ML estimates for real and hypothetical materials (not calculations).

ML-DFT-r2SCAN predicts that LaRhTeO<sub>6</sub> in No. 149 has a largest harvesting figure of 3.17 GPa.
ML-DFT-r2SCAN gives Hf8AlSi6N in Pm-3m an interband ε2 (3 eV) of 15.9.
ML-r2SCAN+rVV10 with HSE06 band edges gives a holmium substitutional on tin in HfSnS<sub>3</sub> in No. 62 (in the growth that favours it most) (remark: further charges may be stable) a formation energy with Fermi level at valence band top (charge +1) of 0.04 eV.
ML-DFT-r2SCAN predicts that Ti2WC3 in Pnma has an interband ε2 (0.5 eV) of 61.
ML-DFT-r2SCAN gives SrPt<sub>2</sub>Ge in No. 129 an interband ε2 (0.5 eV) of 38.8.
ML-DFT-r2SCAN predicts that KUO2(LuO3) in P21/c (at 300 K) has a median lifetime (heat carriers) of 8.2 ps.
ML-r2SCAN+rVV10 shifted to the HSE06 gap gives Rb<sub>2</sub>Li<sub>2</sub>TiS<sub>4</sub> in No. 132 an efficiency of an ideal solar cell 0.5 μm thick by direct absorption of 0.7 %.
ML-DFT-r2SCAN gives Sc<sub>2</sub>Pt<sub>2</sub>Cr<sub>3</sub> in No. 12 an interband ε2 (2 eV) of 20.0.
ML-r2SCAN+rVV10 gives a neutral manganese vacancy in Ta<sub>2</sub>MnTe<sub>7</sub> in No. 12 (Mn-rich) a unrelaxed formation energy of 2.16 eV.
ML-r2SCAN+rVV10 predicts that NiAl(110) bonded to C-terminated Ti<sub>3</sub>AlC(111) (remark: this method failed a lab check) has a work of adhesion (at most twice the metal's surface energy) of 3.54 J/m².
ML-DFT-r2SCAN predicts that Sr<sub>2</sub>Zn<sub>12</sub>Cu<sub>2</sub>Pd<sub>3</sub> in No. 123 has an elastic constant (C12) of 49 GPa.
ML-DFT-r2SCAN gives CaPtIn<sub>5</sub> in No. 123 a hydrostatic bulk modulus of 61 GPa.